ML estimates for possibly hypothetical materials (not simulated directly).

[ML-r2SCAN with spin–orbit coupling] Ba4Te3Se [Cmmm]: bandgap (r2SCAN, SOC included) = 1.75 eV
[ML-r2SCAN and HSE06] Sn2HfRa3O9 [P-3m1]: birefringence Δn = 0.000
[ML-r²SCAN] CaGe2N5 [P-1], at 300 kelvin: frequency at 50% cumulative lattice thermal conductivity = 72.7 1/cm
[ML-r2SCAN with spin–orbit coupling] CsRb3S2 [P-4m2]: VB spin splitting = 0.02 meV
[ML-r²SCAN] YB2C4 [Cmcm]: smallest principal Drude plasma energy ħω_p = 3.02 eV
[ML-r²SCAN] Cs6Sn2O7 [P21/c]: Fröhlich coupling constant α for holes = 13.3
[ML-r²SCAN] Zr3Y4O12 [P1]: vibrational free energy at 600 K = -48 meV atom⁻¹
[ML-r²SCAN] AuScB3 [Cmcm]: absorption cross section per unit volume of a small sphere in water from 700 to 1350 nm = 6.10 μm²/μm³
[ML-r2SCAN+rVV10] RuLa2Se [P4mm]: lowest bulk plasmon energy = 11.6 eV
[ML-r2SCAN+rVV10 shifted to the HSE06 gap] TiFr2At6 [Fm-3m]: predicted offset of the absorption onset above the band gap = 0.117 eV
[ML-r²SCAN] LaPd3In2 [P6/mmm]: width of the hyperbolic frequency range = 0.000 eV
[ML-r²SCAN] MgZrIrPt [P4mm]: αs (opaque sample) = 40.0 %
[ML-r²SCAN] AgGa27Zn6Sr8 [I4_1/amd]: Im ε_inter at ħω = 1.25 eV = 39.6
[ML-HSE06] Be6ZrCl4F12 [I-43m]: predicted lowest direct bandgap = 5.83 eV
[ML-HSE06 with spin–orbit coupling] Si0.53125Ge0.46875/Si0.84375Ge0.15625 on Si0.5Ge0.5(001): predicted band gap Eg of Si0.53125Ge0.46875 = 0.96 eV
[ML-r2SCAN+rVV10 shifted to the HSE06 gap] RbZr6PI14 [Cmce]: refractive index in the long-wavelength limit = 2.72
[ML-r²SCAN] Ta4Ge3As5 [P-42m]: bulk modulus = 155 GPa
[ML-r2SCAN and r2SCAN+rVV10] Sr3TeSe2 [P-3m1]: birefringence Δn = 0.005
[ML-r²SCAN] InY4O3 [P6_3/mmc]: Im ε_inter at ħω = 2 eV = 11.0
[ML-r2SCAN+U] CrRhF6 [R-3]: vibrational free energy at 298 K = 36 meV atom⁻¹
[ML-r²SCAN] Zr2Sn3CuSi4 [P-4m2]: smallest principal plasma frequency = 1.90 eV
[ML-r2SCAN+rVV10 with HSE06 band edges] InBiSe3 [R3m], H interstitial, under the most favorable growth conditions for the defect (remark: further charges may be stable): energy of formation for net charge 0 with the electron chemical potential at the VBM = 1.71 eV
[ML-r2SCAN+rVV10 shifted to the HSE06 gap] Rb3Sr4Cd3In3Ge2P10 [P-1]: energy at which direct absorption first reaches 1 per micrometre = 1.65 eV
[ML-r2SCAN+rVV10] Nb2CuF12 [P-1]: vibrational free energy at 50 K = 54.9 meV atom⁻¹